Rough figures, taken from calculations and perturbed at random

1. 4H-SiC, B_C-Cl_C associate: approximate HSE06 E_bind (B_C′ + Cl_C^••• ⇌ (B_C-Cl_C)^••, positive if bound) 1.92 eV
2. 2H-WS2 (space group P63/mmc), Cl on S's site next to a vacancy of S: approximate HSE06 E_bind (neutral defects, positive if bound) 0.92 eV
3. sapphire (Al2O3), Hf_Al-La_Al associate: approximate HSE06 (remark: Hf_Al–La_Al(+3) may not be converged) E_bind (Hf_Al^• + La_Al^•• ⇌ (Hf_Al-La_Al)^•••, positive if bound) -0.16 eV
4. beta-Ga2O3 (space group No. 12), S_O-S_O associate: approximate HSE06 (remark: S_O–S_O(+4) may not be converged; the host may rearrange around S_O–S_O(+4)) E_bind (S_O^•• + S_O^•• ⇌ (S_O-S_O)^••••, positive if bound) -0.36 eV
5. m-HfO2, Ba_Hf-Lu_Hf associate: approximate HSE06 (remark: the host may rearrange around Ba_Hf–Lu_Hf(0); the host may rearrange around Ba_Hf(+1); a lower state of Ba_Hf(+1) may be missing) E_bind (Fermi level at the host's own trapped hole's level, positive if bound) -0.1 eV
6. Si, Zn_Si-H_i associate: approximate HSE06 E_bind (neutral defects, positive if bound) 2.61 eV
7. C (space group Fd-3m), B on C's site next to interstitial H: approximate HSE06 E_bind (B_C′ + H_i′ ⇌ (B_C-H_i)′′, positive if bound) -1.37 eV
8. low quartz (SiO2), Hf_Si-F_i associate: approximate HSE06 (remark: the host may rearrange around Hf_Si–F_i(0); Hf_Si–F_i can rearrange into a lower defect; F_i can rearrange into a lower defect) E_bind (neutral defects, positive if bound) 0.72 eV
9. tetragonal rutile SnO2, Sb_Sn-Zn_Sn associate: approximate HSE06 E_bind (Sb_Sn^• + Zn_Sn′ ⇌ (Sb_Sn-Zn_Sn)^×, positive if bound) 0.44 eV
10. argutite (GeO2), V_O-V_O associate: approximate HSE06 E_bind (V_O^× + V_O^•• ⇌ (V_O-V_O)^••, positive if bound) 2.16 eV
11. InGaZnO4 (space group No. 10), Zn_Ga-Zn_Ga associate, an ordered alloy: approximate HSE06 E_bind (Zn_Ga′ + Zn_Ga^× ⇌ (Zn_Ga-Zn_Ga)′, positive if bound) 0.06 eV
12. GaN, Be_Ga-Fe_Ga associate: approximate HSE06 E_bind (neutral defects, positive if bound) 0.07 eV
13. rutile (TiO2), Mg_Ti-H_i associate: approximate HSE06 (remark: sensitive to the host's soft mode) E_bind (neutral defects, positive if bound) 3.15 eV
14. Ge, C_Ge-V_Ge associate: approximate HSE06 E_bind (C_Ge^× + V_Ge′′′ ⇌ (C_Ge-V_Ge)′′′, positive if bound) -0.11 eV
15. ZnO, Al_Zn-Cu_Zn associate: approximate HSE06 E_bind (neutral defects, positive if bound) 0.02 eV
16. beta-Si3N4 (space group No. 176), P_Si-V_N associate: approximate HSE06 (remark: P_Si–v_N can rearrange into a lower defect) E_bind (Fermi level at the valence band maximum, positive if bound) -1.28 eV
17. bixbyite In2O3, Ga_In-Hf_In associate: approximate HSE06 E_bind (Fermi level in the middle of the gap, positive if bound) -0.27 eV
18. A-La2O3, Zr_La-V_La associate: approximate HSE06 (remark: the host may rearrange around Zr_La–v_La(+1); the host may rearrange around v_La(0)) E_bind (Zr_La^• + V_La^× ⇌ (Zr_La-V_La)^•, positive if bound) 0.33 eV
19. GaAs, Sn_Ga-V_Ga associate: approximate HSE06 (remark: Sn_Ga–v_Ga can rearrange into a lower defect; v_Ga can rearrange into a lower defect) E_bind (Sn_Ga^• + V_Ga′′ ⇌ (Sn_Ga-V_Ga)′, positive if bound) 0.92 eV
20. tetragonal SrTiO3 (space group I4/mcm), Mg on Ti's site next to a vacancy of O: approximate HSE06 (remark: sensitive to the host's soft mode; the perfect host can distort, which the reference lacks; the host may rearrange around Mg_Ti–v_O(+2); the host may rearrange around Mg_Ti(0)) E_bind (Mg_Ti^× + V_O^•• ⇌ (Mg_Ti-V_O)^••, positive if bound) 0.18 eV
21. monoclinic ZrO2 (space group P21/c), F on O's site next to Mg on Zr's site: approximate HSE06 E_bind (F_O^• + Mg_Zr′′ ⇌ (F_O-Mg_Zr)′, positive if bound) 0.18 eV
22. romarchite (SnO), N_O-Y_Sn associate: approximate HSE06 (remark: N_O–Y_Sn(0) has rearranged away from the named sites) E_bind (N_O′ + Y_Sn^• ⇌ (N_O-Y_Sn)^×, positive if bound) 0.24 eV
23. HfZrO4 (space group Pc), N on O's site next to Y on Hf's site, an ordered alloy: approximate HSE06 (remark: the host may rearrange around N_O–Y_Hf(+6); N_O–Y_Hf(+6) may not be converged; the host may rearrange around N_O(+5); N_O(+5) may not be converged; the host may rearrange around Y_Hf(+1)) E_bind (N_O^••••• + Y_Hf^• ⇌ (N_O-Y_Hf)^••••••, positive if bound) 0.81 eV
24. AlN, C_N-Si_Al associate: approximate HSE06 E_bind (neutral defects, positive if bound) 5.06 eV
25. GaP, Cd_Ga-Cd_Ga associate: approximate HSE06 E_bind (Cd_Ga′ + Cd_Ga′ + h⁺ ⇌ (Cd_Ga-Cd_Ga)′, positive if bound) 0.08 eV
26. zinc-blende SiGe (space group F-43m), B on Si's site next to P on Ge's site, an ordered alloy: approximate HSE06 (remark: B_Si–P_Ge(0) can rearrange into a lower defect; B_Si(-1) can rearrange into a lower defect) E_bind (neutral defects, positive if bound) 1.78 eV
27. h-BN (space group No. 194), Be_B-C_N associate: approximate HSE06 E_bind (Be_B^× + C_N^• ⇌ (Be_B-C_N)^•, positive if bound) 0.79 eV